Estimates for ideal, clean interfaces

{"formula": "Y(0001)/BaO(110)", "xc": "surrogate r2SCAN+rVV10", "remark": "this method failed a lab check: a work of adhesion's change between two substrates", "interfacial cleavage energy [J/m²]": 1.5}
{"formula": "YCu5(10-10)/Pd(111)", "xc": "surrogate r2SCAN+rVV10", "work of separation (WoS) [J/m²]": 4.2}
{"formula": "Cr(110)/polar orthorhombic hafnia-structured HfO2(210)", "xc": "surrogate r2SCAN+rVV10", "remark": "this method failed a lab check: a work of adhesion's change between two substrates", "interfacial cleavage energy [J/m²]": 1.7}
{"formula": "Ni(001)/O-terminated PdCoO2(0001)", "xc": "surrogate r2SCAN+rVV10", "remark": "this method has passed no lab check, and failed one on pairs that react", "interfacial cleavage energy [J/m²]": 4.2}
{"formula": "SrMg(111)/CaF2(111)", "xc": "surrogate r2SCAN+rVV10", "remark": "this method failed a lab check: work of separation", "work of separation (WoS) [J/m²]": 0.6}
{"formula": "P63/mcm Ti5Si3(0001) on Fm-3m LuS(100)", "xc": "surrogate r2SCAN+rVV10", "work of separation (WoS) [J/m²]": 2}
{"formula": "Mo(100)/CoGa3(001)", "xc": "surrogate r2SCAN+rVV10", "work of separation (WoS) [J/m²]": 4.3}
{"formula": "CoSn2(100)/LaZn5(0001)", "xc": "surrogate r2SCAN+rVV10", "work of separation (WoS) [J/m²]": 2}
{"formula": "P63/m Ba4Ta2O9(0001) on R-3 Ba2BiSbO6(10-11)", "xc": "surrogate r2SCAN+rVV10", "work of separation (WoS) [J/m²]": 1}
{"formula": "Ag2F(10-10)/AlB2-type YSi2(11-20)", "xc": "surrogate r2SCAN+rVV10", "work of separation (WoS) [J/m²]": 1.7}
{"formula": "NaCl(110)/BaSrTi2O6(100) [perovskite (110)]", "xc": "surrogate r2SCAN+rVV10", "work of separation (WoS) [J/m²]": 0.6}
{"formula": "BeO(10-10)/RbPrSe2(10-14)", "xc": "surrogate r2SCAN+rVV10", "work of separation (WoS) [J/m²]": 0.8}
{"formula": "HoHg(100)/Li2Te(110)", "xc": "surrogate r2SCAN+rVV10", "remark": "this method failed a lab check: work of separation", "work of separation (WoS) [J/m²]": 1}
{"formula": "Fm-3m RbF(100) on R-3m NaInS2(10-14)", "xc": "surrogate r2SCAN+rVV10", "work of separation (WoS) [J/m²]": 0.5}
{"formula": "LaPd3(110)/TiB2(10-12)", "xc": "surrogate r2SCAN+rVV10", "work of separation (WoS) [J/m²]": 3.5}
{"formula": "MgPd(111)/Pd(110)", "xc": "surrogate r2SCAN+rVV10", "work of separation (WoS) [J/m²]": 3.8}
{"formula": "PrMg2(100)/TiNiSn(100)", "xc": "surrogate r2SCAN+rVV10", "remark": "this method failed a lab check: work of separation", "work of separation (WoS) [J/m²]": 2.6}
{"formula": "Fm-3m MgO(100) on F-43m VFeSb(100)", "xc": "surrogate r2SCAN+rVV10", "work of separation (WoS) [J/m²]": 1.1}
{"formula": "V8N(100)/LaYO3(001)", "xc": "surrogate r2SCAN+rVV10", "remark": "this method failed a lab check: work of separation", "work of separation (WoS) [J/m²]": 2.5}
{"formula": "NdGa2(10-11)/V3Si(111)", "xc": "surrogate r2SCAN+rVV10", "work of separation (WoS) [J/m²]": 3.3}
{"formula": "bcc W(110)/Li2ZrF6(10-11)", "xc": "surrogate r2SCAN+rVV10", "remark": "this method failed a lab check: work of separation", "work of separation (WoS) [J/m²]": 0.4}
{"formula": "V8N(110)/FeRh(100)", "xc": "surrogate r2SCAN+rVV10", "work of separation (WoS) [J/m²]": 4.9}
{"formula": "Y5Ge3(0001)/MnTe(0001)", "xc": "surrogate r2SCAN+rVV10", "remark": "this method failed a lab check: work of separation", "work of separation (WoS) [J/m²]": 1.7}
{"formula": "PtSi(100)/NiS(11-20)", "xc": "surrogate r2SCAN+rVV10", "work of separation (WoS) [J/m²]": 1.7}